Surrogate-model predictions

ML-hybrid DFT (HSE06) run on 2H-WSe2 [P6_3/mmc], manganese-on-tungsten substitution paired with sodium at an interstitial site finished: binding energy (positive if they attract) (Mn_W(+1) + Na_i(+1) → Mn_W–Na_i(+2)) = -0.39 eV